| formula | space group | functional | result |
|---|---|---|---|
| Hf4Co7Si6 | Im-3m | ML-r2SCAN | ħω of the lowest plasmon 20.4 eV |
| Li2Mg2TiHgF12 | P21/c | ML-r2SCAN+U | m_h* (DOS) 15.4 m0 |
| Y9Zn4Ga9Au6 | Immm | ML-r2SCAN | daylight transmittance of a 10 nm film 24.0 % |
| Tl3MgCl5 | I4/mcm | ML-r2SCAN+rVV10 shifted to the HSE06 gap | limiting efficiency of a 0.5-micrometre-thick solar cell based on the direct absorption spectrum 0.0 % |